Surrogate-model predictions

| crystal | functional | remark | work of separation [J m⁻²] |
|---|---|---|---|
| tetragonal NbAs(101) grown on cubic ThO2(111) | surrogate r²SCAN+rVV10 | this method failed a lab check: work of separation | 1 |
| monoclinic MoTe2(001) grown on hexagonal TaGe2(10-10) | surrogate r²SCAN+rVV10 | - | 1.1 |
| hexagonal PbI2(0001) grown on hexagonal Sr3GaN3(0001) | surrogate r²SCAN+rVV10 | - | 0.4 |
| orthorhombic Ni2Si(001) grown on trigonal MgBr2(0001) | surrogate r²SCAN+rVV10 | this method failed a lab check: work of separation | 0.4 |
| tetragonal Zr2Ni(211) grown on tetragonal CuBSe2(101) | surrogate r²SCAN+rVV10 | this method failed a lab check: work of separation | 3 |
| rhombohedral AgScO2(0001) grown on cubic KMgH3(110) | surrogate r²SCAN+rVV10 | - | 1.8 |
| orthorhombic SrN6(001) grown on cubic LaP(100) | surrogate r²SCAN+rVV10 | - | 0.6 |
| cubic LaMg2(111) grown on cubic K2Pt(111) | surrogate r²SCAN+rVV10 | this method failed a lab check: work of separation | 1.3 |